cubic LaPb3(110) on top of cubic SiC2N4(100) | ML-r2SCAN+rVV10 with HSE06 band edges (remark: this method failed a lab check) | Schottky barrier height for electrons: 2.64 eV
BaSrAg2S2F2 (P4mm) | ML-HSE06 | high-frequency dielectric constant: 4.50
amorphous Zn76S24 oxide | ML-r2SCAN+rVV10 (remark: a learned potential made the glass) | formation energy per atom (E_form): -1.78 eV per atom
Ca2ReAsPb2O11 (R3) | ML-r²SCAN | CBM effective mass: 2.26 m0
Ta3Y on an a-ZrO2 substrate | ML-r²SCAN (remark: a learned potential made the glass; this method failed a lab check) | Φm,eff: 3.61 eV
amorphous silicon aluminum oxynitride (Al/(Si+Al) = 0.12, N/(N+O) = 0.09) | ML-r2SCAN with HSE06's shift (remark: a learned potential made the glass; this method failed a lab check) | estimated Tauc gap: 6.53 eV
Y3O3(OH)Se (R-3m) | ML-r2SCAN and HSE06 | static relative permittivity: 15.5
double perovskite Sr2MgTeO6 (I4/m), vacant O site (Va(O)) | an ML model of the study of a defect (r2SCAN, against HSE06's band edges) (remark: further charges may be stable) | ΔEf of the defect at midgap under optimal growth conditions for its formation: 1.52 eV